ML-r²SCAN with HSE06's shift predicts that amorphous Hf55Si29Fe16 oxide (remark: a learned potential made the glass; this method failed a lab check) has a predicted Tauc band gap of 4.74 eV.
ML-r²SCAN with HSE06's shift gives amorphous Cu53Ti47 oxynitride with 37% N (remark: a learned potential made the glass; this method failed a lab check) a predicted Tauc band gap of 2.87 eV.
ML-r²SCAN with HSE06's shift gives a-Ti0.77Ba0.23O1.77 (remark: a learned potential made the glass; this method failed a lab check) a predicted Tauc band gap of 4.26 eV.
ML-r²SCAN with HSE06's shift predicts that a-Ga34Te66 (remark: a learned potential made the glass; this method failed a lab check) has a predicted Tauc band gap of 0.85 eV.
ML-r²SCAN with HSE06's shift predicts that amorphous Hf58Ta32La10 oxide (remark: a learned potential made the glass; this method failed a lab check) has a predicted Tauc band gap of 4.99 eV.
ML-r²SCAN with HSE06's shift gives amorphous aluminum titanium zirconium oxide (Ti/(Al+Ti+Zr) = 0.23, Zr/(Al+Ti+Zr) = 0.12) (remark: a learned potential made the glass; this method failed a lab check) a predicted Tauc band gap of 4.38 eV.
ML-r²SCAN with HSE06's shift gives a-As2Sb54Se44 (remark: a learned potential made the glass; this method failed a lab check) a predicted Tauc band gap of 0.68 eV.
ML-r²SCAN with HSE06's shift predicts that a-Hf0.5Zr0.29Ta0.21O2.105 (remark: a learned potential made the glass; this method failed a lab check) has a predicted Tauc band gap of 4.95 eV.